Values estimated by a neural network for real and hypothetical materials:

Zr9Ca4O3(10-10) slab in #194 by an ML model of the study of adsorption in HSE06+D4 (starting from r2SCAN's structures) -> adsorption energy of OH by HSE06+D4 -2.8 eV
Hf4Al4C7 in #164 by ML-r²SCAN -> shear modulus 162 GPa
Li5MgVNiAs4 in #23, Mg monovacancy (v_Mg) by ML-HSE (remark: further charges may be stable) -> transition level above valence band (0/-1) 0.1 eV
Y2ThSON4 in I4/mcm by ML-r²SCAN -> bulk modulus 171 GPa
Fe2Ni(311) slab in #227 by ML-r²SCAN -> surface energy 2.3 J/m2
cobalt in #166, dilute Pt impurity by ML-r2SCAN+rVV10 -> heat of solution from its element 0.0 eV
Sc15IrGe32 in #8 by ML-r²SCAN -> estimated band gap 0.0 eV
Al2BaSe4(041) slab in #66, from the bulk band edges by ML-HSE -> ionization potential 6.5 eV